All results below come from a machine-learned surrogate that estimates what the named method would give; none is a calculation or measurement. Some random noise has been added.

With exchange and correlation described by estimated HSE06, the complex binding energy (sum of the two neutral formation energies minus that of the neutral pair) for As on the N sublattice as a nearest neighbour of a single O atom replacing N in BN (P63/mmc) is 0.8 eV.
Within estimated HSE06, the pairwise binding energy for Li occupying one W site directly beside the Sc interstitial in bulk 2H-WSe2 (remark: all defects neutral) comes to about 4.0 eV.
Result for a film of Na(110) on Si-ended CoSi(111) (FeSi structure) with H at an areal density of 7.5 nm^-2 at the interface (remark: this method has passed no lab check, and failed one on pairs that react), estimated r2SCAN+rVV10 level, relaxed work of separation (impurity left on the energetically preferred surface): 1.4 J/m².
Applied to an interface between Ru (hcp) and Si(110) containing Ti at an interstitial site (remark: an idealized interface), estimated r2SCAN gives the interface segregation energy (referenced to the dopant inside the semiconductor, negative if the best interface site attracts it) as -2.1 eV.
With exchange and correlation described by estimated r2SCAN, the work of separation (relaxed separated slabs minus the joined interface, per unit area, with the impurity on its preferred side) for a layer of Al3Sc(111) on a substrate of TaN(001) (rock salt structure) with 4.2 S atoms per square nanometre sandwiched between them (remark: not checked against measurements) is 0.6 J/m².
We consider a defect pair in monolayer MoTe2 with F at a site normally held by Mo next to one Mn atom in place of a host Te atom, for which the estimated HSE06 pair dissociation energy (energy needed to split the neutral pair into isolated neutral defects) is about 3.30 eV.
For the complex formed when the vanadium interstitial joins a vacancy with four Se on neighbouring lattice sites in germanium (remark: all defects neutral), the incremental interstitial binding energy expected from estimated HSE06 is 1.5 eV.
The film-substrate work of separation (including relaxation, with the impurity remaining on the surface where it is more stable) for the In(101)/YF3(111) (β-YF3 structure) boundary decorated with 10.1 atoms of S per square nanometre (remark: not checked against measurements), according to estimated r2SCAN, is 0.4 J/m².
For interstitial Sc trapped by the dopant-decorated vacancy Mg3V in Si, the estimated HSE06 sequential binding energy (energy with which the preformed neutral cluster holds one further neutral interstitial) is 2.3 eV.
Result for an interface holding an amount of N equivalent to 0.44 ML between Tl(0001) and Li2SiO3(100) (lithium metasilicate structure) (remark: this method failed a lab check: a work of adhesion's change between two substrates), estimated r2SCAN+rVV10 level, impurity-modified work of separation: 0.5 J/m2.
For reference, the estimated HSE06 binding energy (energy released when two neutral defects form a neutral pair) for one Mn atom in an interstitial position next to a substitutional Ni atom in Ge (Fd-3m) is about 2.0 eV.
For the work of adhesion (energy per area to part the interface into relaxed surfaces, leaving the impurity where the energy is lower) of the Cr(110)/rock salt-type VC(110) interface after the addition of Ti at a coverage of 0.17 ML (remark: not checked against measurements), estimated r2SCAN yields 4.00 J/m².
Note that the estimated r2SCAN dopant segregation energy (positive if the dopant prefers the semiconductor interior to every interface site) for an interstitial Hf atom at the buried interface of amorphous Sc0.9Si0.1O1.55-covered Ge(001) (remark: an idealized interface; a learned potential made the glass) is -7.02 eV.
[estimated HSE06] The defect-pair binding energy for one Hf atom in an interstitial position directly beside the Sb_O substitutional defect in LaAlO3 (R-3c) (remark: all defects neutral) is 5.0 eV.
With exchange and correlation described by estimated HSE06, the binding energy (cost of moving the two defects far apart, all species neutral) for HfSiO4 (I41/amd) containing the Pd interstitial and an extra N atom between lattice sites as nearest neighbours is 4.65 eV.
For the interfacial work of separation of Pt(001) bonded to lithium niobate-type LiNbO3(11-20) with O at 9.8 atoms per nm² in between (remark: this method failed a lab check: a work of adhesion's change between two substrates), estimated r2SCAN+rVV10 yields 0.71 J/m².
